Compound  Symmetry  System  Theory  Defect formation enthalpy ΔHf [eV]
Ti6Ge3N7  Cm  neutral point defect V(Ge), at the Ge-rich extreme  ML-r2SCAN  -0.18
Bi3NbO7  C222_1  neutral point defect V(O), at the O-rich extreme  ML-r2SCAN  3.43